compound & functional & remark & electron barrier height [eV] \\
\hline
Cmcm HfGe2(021) on Pmc21 AlInN2(100) [wurtzite (11-20)] & ML-r2SCAN+rVV10 with HSE06 band edges & this method failed a lab check & 0.4 \\
P6/mmm ZrB2(0001)/P4_12_12 TeO2(101) & ML-r2SCAN+rVV10 with HSE06 band edges & this method failed a lab check & 1.6 \\
I4_1/amd Zr9S2(001)/I-42m Cu2HgGeS4(001) & ML-r2SCAN+rVV10 with HSE06 band edges & this method failed a lab check & 0.6 \\
Pmmn RuB2(110) on F-43m BAs(111)B & ML-r2SCAN+rVV10 with HSE06 band edges & this method failed a lab check & 1.4 \\
P6_422 TaSi2(10-10)/I-42d CuBSe2(110) & ML-r2SCAN+rVV10 with HSE06 band edges & this method failed a lab check & 1.5 \\
I4/mmm MoSi2(001)/P-3m1 BaMg2Sb2(0001) & ML-r2SCAN+rVV10 with HSE06 band edges & this method failed a lab check & 0.4 \\
P-3m1 Co2AlSi2(11-20) on Pm-3m Rb3AuO(110) & ML-r2SCAN+rVV10 with HSE06 band edges & this method failed a lab check & 0.7 \\
I41/amd Sn(110) on F-43m CuI(110) & ML-r2SCAN+rVV10 with HSE06 band edges & this method failed a lab check & 1.9 \\